Estimated by a model fitted to DFT

estimated r²SCAN+rVV10 run on I4/mcm Co2B(211) on top of Fm-3m Rh(111) finished: work of separation per unit area = 4.99 J/m²
estimated r²SCAN+rVV10 run on Fm-3m CsF(100) on I4/mmm Ba4As2O(001) finished: work of separation per unit area = 0.45 J/m²
estimated r²SCAN+rVV10 run on P6_3/mmc K3As(0001) on top of I-42d SiO2(101) finished: work of separation per unit area = 1.39 J/m²
estimated r²SCAN+rVV10 run on I4/mmm La2BiO2(101) on top of I4_1/amd ThSiO4(100) (remark: this method failed a lab check: work of separation) finished: work of separation per unit area = 1.09 J/m²
estimated r²SCAN+rVV10 run on Cmcm YSi(010) on Pm-3m RbCaF3(110) (remark: this method failed a lab check: work of separation) finished: work of separation per unit area = 0.78 J/m²
estimated r²SCAN+rVV10 run on P6_3/mcm Sc5Ge3(0001) on top of P-3m1 La2O3(0001) (remark: this method failed a lab check: work of separation) finished: work of separation per unit area = 1.54 J/m²
estimated r²SCAN+rVV10 run on Pm-3m PrCd(110) on top of P2_1/c NdPO4(010) (remark: this method failed a lab check: work of separation) finished: work of separation per unit area = 1.09 J/m²
estimated r²SCAN+rVV10 run on Fm-3m LuS(100) on top of P-31c Ti3O(0001) finished: work of separation per unit area = 2.33 J/m²
estimated r²SCAN+rVV10 run on Fm-3m Rh(111) on top of I4/mcm V5Si3(101) finished: work of separation per unit area = 5.53 J/m²
estimated r²SCAN+rVV10 run on Fd-3m ScNi2(111) on top of F-43m GaSb(110) (remark: this method failed a lab check: work of separation) finished: work of separation per unit area = 2.32 J/m²
estimated r²SCAN+rVV10 run on P6_3/mmc Re(10-10) on top of P-3m1 Ni2In3(10-10) finished: work of separation per unit area = 4.18 J/m²
estimated r²SCAN+rVV10 run on R-3 ZnPdF6(0001) on top of P6_3/mmc BaAgSb(0001) finished: work of separation per unit area = 2.36 J/m²
estimated r²SCAN+rVV10 run on P4_2/mnm GeO2(100) on top of R3m MoS2(0001) finished: work of separation per unit area = 0.32 J/m²
estimated r²SCAN+rVV10 run on I4/mmm In(101) on top of I-42d CuGaSe2(101) (remark: this method failed a lab check: work of separation) finished: work of separation per unit area = 0.73 J/m²
estimated r²SCAN+rVV10 run on P4/nmm CuMnAs(001) on top of C2/c Bi2Ti4O11(100) (remark: this method failed a lab check: work of separation) finished: work of separation per unit area = 0.82 J/m²
estimated r²SCAN+rVV10 run on I4/mmm MoSi2(110) on Pnma BaSi2O5(100) (remark: this method failed a lab check: work of separation) finished: work of separation per unit area = 0.46 J/m²
estimated r²SCAN+rVV10 run on P4/mmm TiAl(001) on top of I4_1/a SrWO4(101) (remark: this method failed a lab check: work of separation) finished: work of separation per unit area = 1.39 J/m²
estimated r²SCAN+rVV10 run on P6_3/mmc Ti2AlC(0001) on top of Fm-3m PbSe(110) (remark: this method failed a lab check: work of separation) finished: work of separation per unit area = 2.61 J/m²
estimated r²SCAN+rVV10 run on P6_3/mmc MoTe2(0001) on top of Pnnm FeSe2(010) finished: work of separation per unit area = 0.34 J/m²
estimated r²SCAN+rVV10 run on Pd(001)/LaAlO3(10−10) (remark: this method failed a lab check: a work of adhesion's change between two substrates) finished: interface separation energy = 1.24 J/m²
estimated r²SCAN+rVV10 run on P4_2/mnm MgSb2O6(001) on top of P-3m1 MgBr2(0001) finished: work of separation per unit area = 0.27 J/m²
estimated r²SCAN+rVV10 run on Pm-3m YAg(111) on P6/mmm BaAg5(0001) finished: work of separation per unit area = 2.23 J/m²
estimated r²SCAN+rVV10 run on P6_3/mmc Ti2GaC(0001) on top of Pm-3m HoTl(111) finished: work of separation per unit area = 3.02 J/m²
estimated r²SCAN+rVV10 run on P6_3/mmc MnAs(10-10) on top of Pnma NiGe(001) finished: work of separation per unit area = 1.62 J/m²
estimated r²SCAN+rVV10 run on P-3m1 Sc2C(0001) on top of I4/mmm Bi2O2Te(112) (remark: this method failed a lab check: work of separation) finished: work of separation per unit area = 4.05 J/m²
estimated r²SCAN+rVV10 run on I-42d ZnGeAs2(110) on top of Pnma CaZrO3(100) finished: work of separation per unit area = 1.2 J/m²
estimated r²SCAN+rVV10 run on F-43m BeS(110) on top of Pna2_1 MgSiN2(010) finished: work of separation per unit area = 1.02 J/m²
estimated r²SCAN+rVV10 run on Fm-3m Pt(110) on top of Fm-3m NiSi2(111) finished: work of separation per unit area = 4.48 J/m²
estimated r²SCAN+rVV10 run on P6/mmm YSi2(11-20) on top of P2_1/m Zn3Mo2O9(001) (remark: this method failed a lab check: work of separation) finished: work of separation per unit area = 1.04 J/m²
estimated r²SCAN+rVV10 run on Pnnm PtGe2(110) on top of Fm-3m Rb2Te(110) (remark: this method failed a lab check: work of separation) finished: work of separation per unit area = 0.68 J/m²
estimated r²SCAN+rVV10 run on La(111)/Na2O(111) (remark: this method failed a lab check: a work of adhesion's change between two substrates) finished: interface separation energy = 0.85 J/m²
estimated r²SCAN+rVV10 run on P6222 TaGe2(0001) on Cmce Ga(111) finished: work of separation per unit area = 2.07 J/m²